Learned estimates of DFT results for known or invented materials

compound & space group & case & functional & remark & result \\
\hline
silver(001) coating on Zr-terminated orthorhombic perovskite-structured calcium zirconate (010) & - & - & ML-r²SCAN+rVV10 with HSE06 band edges & - & n-SBH 2.21 eV \\
Ni2GeS4 & Fd-3m & - & ML-r2SCAN & - & compression modulus 99 GPa \\
CsFeAsF6 & C2 & (20-1) surface & ML-r²SCAN+U & - & surface energy per unit area 0.19 J m-2 \\
N$_{3}$ScTa$_{2}$ & P6$_{3}$/mcm & (11$\bar{2}$0) facet & ML-r2SCAN & - & workfunction 3.74 eV \\
gallium(II) sulfide (0001) on top of dirhodium phosphide (111) & - & - & ML-r²SCAN+rVV10 & this method failed a lab check & work of separation 0.73 J m-2 \\
HfO$_{4}$Zr & I4$_{1}$/a & - & ML-r2SCAN & - & total (electronic + ionic) dielectric constant 59.6 \\
CuPd(110) coating on indium oxide (110) (bixbyite type) & - & - & ML-r²SCAN+rVV10 with HSE06 band edges & - & n-SBH 0.21 eV \\
Au$_{15}$Sc & P$\bar{6}$m2 & - & ML-r2SCAN & - & shear modulus of elasticity 20.1 GPa \\